Estimates, from a fitted model

Each compound, then its ML-estimated thermal conductivity λ [W/(m K)]
Ba₃RuH₄O₇: 1.52
arsenic trifluoride (Pnma): 1.25
Sn₀.₇₈Ge₀.₂₂O: 3.02
SrLu2S4: 2.17
K₅H₈F₁₃: 2.35
BeGeP₂: 56
Cs₃GaCl₆: 0.50
KSmSiS4: 1.19